Machine-learning estimates, not calculations

We ran estimated r2SCAN on Zr hopping between interstitial positions in zincblende ZnSe (+4 charge state) and found that its migration barrier is 1.84 eV. We ran ML-HSE06 on Ta hopping between interstitial positions in monoclinic ZrO2 (+3 charge state) and found that its migration barrier is 2.4 eV. We ran ML-estimated HSE06 on Mn hopping between interstitial positions in 3C-SiC (neutral) and found that its migration barrier is 2.11 eV. We ran surrogate r2SCAN on Al-vacancy-assisted migration of Al-site Mn in θ-Al2O3 (-2 charge state) and found that its migration barrier is 2.79 eV. When C migration by the interstitial mechanism in GaSb (space group F-43m) (zinc-blende, charge -2) is calculated with estimated r2SCAN, the migration barrier is 0.74 eV. We ran ML-predicted r2SCAN on Ru hopping between interstitial positions in polar orthorhombic HfO2 (+2 charge state) and found that its migration barrier is 2.86 eV. When Pd hopping between interstitial positions in diamond-cubic C (+2 charge state) is calculated with surrogate HSE06, the migration barrier is 3.34 eV. When Pd hopping between interstitial positions in α-quartz GeO2 (+1 charge state) is calculated with estimated r2SCAN, the migration barrier is 0.51 eV.